The following values are all machine-learning estimates of the named functional's results, rather than calculations or measurements. Some random noise has been added.

For the In_Ge substitutional defect paired with the Pd-on-Ge substitution at nearest-neighbour distance in SiGe, ordered as zinc blende (the real alloy is random), the pair binding strength (energy by which the neutral pair lies below its separate neutral constituents) expected from ML-estimated HSE06 is 0.45 eV.
Method: ML-estimated HSE06; property: defect-pair binding energy; structure: a single S interstitial paired with the C-on-Ge substitution at nearest-neighbour distance in SiGe (remark: all defects neutral); value: 1.0 eV.
Here the pairwise binding energy for F on the Ge sublattice paired with F occupying one Ge site at nearest-neighbour distance in SiGe (F-43m) (remark: all defects neutral) is given by ML-estimated HSE06 as 1.7 eV.
Method: ML-estimated HSE06; property: trap binding energy (last interstitial only, all species neutral, positive if trapped); structure: a single Pd interstitial attached to the dopant-decorated vacancy N4V in germanium; value: about 0.8 eV.
What does ML-estimated HSE06 give for the pair stabilization energy (energy saved by combining two neutral defects into a neutral complex) of a pair of adjacent defects in SiGe (F-43m) comprising Re at a site normally held by Ge and substitutional Pd on the Ge site? 0.6 eV.
With exchange and correlation described by ML-estimated HSE06, the neutral-interstitial binding energy for a vacancy decorated with three Be on adjacent substitutional sites in silicon after capturing one Pd atom in an interstitial position is 3.0 eV.
In ML-estimated HSE06, the overall binding energy associated with a vacancy decorated with one Sb and one B on adjacent substitutional sites in silicon (remark: all defects neutral) is 2.9 eV.
Going by ML-estimated HSE06, the neutral-state binding energy for a complex of Ru substituting for Si and W at an interstitial site at nearest-neighbour separation in silicon should be 2.0 eV.
[ML-estimated HSE06] The pair binding strength (energy by which the neutral pair lies below its separate neutral constituents) for SiGe containing the Sc_Ge substitutional defect and Pd occupying one Si site as nearest neighbours is about 1.5 eV.
Next is the C interstitial immediately neighbouring the Ru interstitial in germanium, where ML-estimated HSE06 puts the pair stabilization energy (energy saved by combining two neutral defects into a neutral complex) at about 2.0 eV.
Our ML-estimated HSE06 estimate of the pairwise binding energy for the S_i defect paired with Ni occupying one Ge site at nearest-neighbour distance in SiGe (F-43m) (remark: all defects neutral) is about 0.63 eV.
This section concerns a single Ni interstitial as a nearest neighbour of a single Sn atom replacing Ge in germanium, whose binding energy (drop in energy from two distant neutral defects to one neutral pair) in ML-estimated HSE06 is 0.5 eV.
Checked the ML-estimated HSE06 defect-defect binding energy for the nearest-neighbour configuration of one Cr atom in an interstitial position and substitutional F on the Si site in SiGe (remark: all defects neutral) and got 1.98 eV.
We consider an extra Ta atom between lattice sites attached to a vacancy with two Bi on neighbouring lattice sites in Ge (Fd-3m), for which the ML-estimated HSE06 neutral-interstitial binding energy is 1.9 eV.
We consider the vacancy-centred N4V cluster in Si after capturing the W_i defect (remark: all defects neutral), for which the ML-estimated HSE06 interstitial-to-cluster binding energy is about -0.12 eV.
For reference, the ML-estimated HSE06 binding energy (drop in energy from two distant neutral defects to one neutral pair) for the first-neighbour pair formed by the Mn_i defect and Ga substituting for Ge in SiGe is about 1.55 eV.
